Machine-learning estimates, not calculations

lanthanum sesquioxide (La₂O₃) [P3̄m1, trigonal], interstitial vanadium diffusion, hexagonal, q=+3
functional: estimated DFT (r2SCAN)
migration barrier: 1.7 eV

calcium difluoride (CaF₂) [Fm3̄m, cubic], V_{F}-mediated N_{F} diffusion, fluorite-type, q=+1
functional: surrogate DFT (r2SCAN)
migration barrier: 1.34 eV

beryllium monoxide (BeO) [P6₃mc, hexagonal], Sbᵢ diffusion, wurtzite, q=+1
functional: estimated hybrid DFT (HSE06)
migration barrier: 1.64 eV

gallium sesquioxide (Ga₂O₃) [C2/m, monoclinic], V_{O}-mediated Te_{O} diffusion, β-phase, q=0
functional: surrogate DFT (r2SCAN)
migration barrier: 3.65 eV